Estimated by a model fitted to DFT

Ba3W2O9 (01-12) deposited on ferroelectric orthorhombic HfO2 (110)
functional: ML-predicted r2SCAN+rVV10
ideal work of separation: 0.99 J m⁻²

TaGe2 (0001) deposited on Ni3P (101)
functional: ML-predicted r2SCAN+rVV10
ideal work of separation: 3.25 J m⁻²

RbN3 (001) deposited on NaBr (100)
functional: ML-predicted r2SCAN+rVV10
ideal work of separation: 0.16 J m⁻²

Pt3Ge2 (101) deposited on Th3N4 (0001)
functional: ML-predicted r2SCAN+rVV10
remark: this method failed a lab check: work of separation
ideal work of separation: 1.5 J m⁻²

TbHg (110) deposited on Er (10-10)
functional: ML-predicted r2SCAN+rVV10
ideal work of separation: 2.27 J m⁻²

InGaP2 (112) [zincblende (110)] deposited on ScAuSn (110)
functional: ML-predicted r2SCAN+rVV10
ideal work of separation: 1.52 J m⁻²

IrO2 (100) deposited on MgAu (110)
functional: ML-predicted r2SCAN+rVV10
ideal work of separation: 3.37 J m⁻²

SrRuO3 (100) deposited on HfIr3 (110)
functional: ML-predicted r2SCAN+rVV10
ideal work of separation: 3.13 J m⁻²

TiAlN2 (001) [rock salt (100)] deposited on VB2 (10-12)
functional: ML-predicted r2SCAN+rVV10
ideal work of separation: 4.16 J m⁻²

Fm-3m Rh(111) on Fm-3m Mg2Si(110)
functional: ML-predicted r2SCAN+rVV10
remark: this method failed a lab check: work of separation
ideal work of separation: 3.42 J m⁻²

Pt (100) deposited on PaAs2 (001)
functional: ML-predicted r2SCAN+rVV10
ideal work of separation: 3.77 J m⁻²

RuP2 (001) deposited on La2GeI2 (0001)
functional: ML-predicted r2SCAN+rVV10
ideal work of separation: 0.46 J m⁻²

Tl (0001) on a rock salt-structured LiF (001) substrate
functional: ML-predicted r2SCAN+rVV10
remark: this method failed a lab check: a work of adhesion's change between two substrates
ideal work of separation: 0.29 J m⁻²

VTc (111) deposited on ScAl3N4 (010) [wurtzite (11-20)]
functional: ML-predicted r2SCAN+rVV10
remark: this method failed a lab check: work of separation
ideal work of separation: 2.93 J m⁻²

NaCl (100) deposited on SrHfO3 (101)
functional: ML-predicted r2SCAN+rVV10
ideal work of separation: 1.12 J m⁻²

Pt2Si3 (0001) deposited on RbPrSe2 (10-14)
functional: ML-predicted r2SCAN+rVV10
remark: this method failed a lab check: work of separation
ideal work of separation: 0.91 J m⁻²